README: all listed values are machine-learned estimates of what the stated method would give and should not be cited as calculations or measurements. Some random noise has been added.

ML-predicted HSE06 pair binding energy for Pd on the Ga sublattice next to the H interstitial in InGaAs2 (P-4m2) (remark: all defects neutral): about 1.4 eV.
The ML-predicted r2SCAN solute segregation energy (energy with the dopant at its preferred interface site less that with it in the semiconductor) for Mn at an interstitial site at the interface between In (body-centred tetragonal) and Si(111) (remark: an idealized interface) is -1.0 eV.
At the ML-predicted HSE06 level, the binding energy (cost of moving the two defects far apart, all species neutral) for the nearest-neighbour configuration of one Au atom in an interstitial position and S on the O sublattice in BeO (P63mc) is -0.33 eV.
With the ML-predicted HSE06 functional, the defect binding energy (pair and separate parts all uncharged, positive means bound) for the nearest-neighbour pair of one Zn atom in place of a host In atom and one Zr atom in an interstitial position in In2O3 works out to 3.74 eV.
